Surrogate-model predictions

According to estimated HSE06, Li at an interstitial site directly beside the Re_In substitutional defect in crystalline InGaZnO4, with Ga and Zn ordered in rows has a defect-pair binding energy for Re_In(0) + Li_i(+1) → Re_In–Li_i(+1) of 0.17 eV.
According to ML-predicted HSE06, Bi on the Si sublattice paired with substitutional F on the Si site at nearest-neighbour distance in silicon has a binding energy (positive if they attract) (Bi_Si(0) + F_Si(-1) → Bi_Si–F_Si(-1)) of 1.9 eV.
According to surrogate HSE06, a nearest-neighbor pair of S replacing a N atom and Mn in place of one Ga atom in wurtzite GaN has a Fermi-level-dependent binding energy at the conduction band's bottom of 0.85 eV.
At the ML-predicted HSE06 level, one Ni atom in an interstitial position in the first coordination shell of the N_O substitutional defect in θ-Al2O3 shows an association energy for N_O(-1) + Ni_i(0) → N_O–Ni_i(-1) of 0.44 eV.
According to ML-HSE06, the F_O substitutional defect and the Nb_Zn substitutional defect on neighbouring sites in wurtzite ZnO has a binding energy evaluated at the conduction band's bottom of -0.64 eV.
At the ML-HSE06 level, Ge at a Mg site next to Sc in place of one Mg atom in rock-salt MgO shows a binding energy of the pair in charge state +3 of -0.77 eV.
According to ML-predicted HSE06, F at an interstitial site and a single I atom replacing O on neighbouring sites in α-quartz SiO2 has a binding energy of the pair in charge state 0 of 2.11 eV.
According to surrogate HSE06, a complex of Ge replacing a Si atom and interstitial Li in 4H-SiC has a binding energy (positive if they attract) (Ge_Si(0) + Li_i(-1) → Ge_Si–Li_i(-1)) of 0.07 eV.
At the ML-estimated HSE06 level, a nearest-neighbor pair of a vacancy on the As site and Ge in place of one Ga atom in ZB GaAs shows a binding energy of the pair in charge state 0 of 0.74 eV.
According to ML-HSE06, Ca occupying one Si site immediately neighbouring Ti at a site normally held by Si in beta-Si3N4 has a binding energy (positive if they attract) (Ca_Si(-2) + Ti_Si(-1) → Ca_Si–Ti_Si(-3)) of -1.03 eV.
At the estimated HSE06 level, I on As's site next to Te on As's site in zinc-blende AlAs (F-43m) shows a binding energy of the pair in charge state +1 of 0.06 eV.
At the ML-predicted HSE06 level, the Ta_Hf-Cr_i pair in polar orthorhombic HfO2 shows a complex binding energy with E_F at mid-gap of 0.1 eV.
According to ML-predicted HSE06, the C-on-B substitution in the first coordination shell of Cl on the N sublattice in c-BN has a binding energy evaluated at the conduction band's bottom of 2.74 eV.
At the ML-HSE06 level, substitutional Mg on the Ge site in the first coordination shell of one P atom in place of a host Ge atom in germanium shows a binding energy (positive if they attract) (Mg_Ge(-2) + P_Ge(+1) → Mg_Ge–P_Ge(-1)) of 1.09 eV.
At the estimated HSE06 level, a single Fe interstitial and substitutional B on the Si site on neighbouring sites in zinc-blende SiGe (F-43m) (an ordered alloy) shows an association energy for B_Si(-1) + Fe_i(+1) → B_Si–Fe_i(0) of 0.53 eV.
At the ML-predicted HSE06 level, the Ti_In-P_i pair in zinc-blende InP shows a binding energy (positive if they attract) (Ti_In(+1) + P_i(0) → Ti_In–P_i(+1)) of 0.78 eV.